# Machine-learning estimates for real and hypothetical materials

ML-r2SCAN gives Zr₄Ta₂Nb₅Ru intermetallic (space group Cmmm, No. 65) a bulk modulus of 147 GPa.
ML-r²SCAN+rVV10 gives Zn (10-10)/ML Bi₂Se₃ an unrelaxed work of adhesion of 0.42 J/m^2.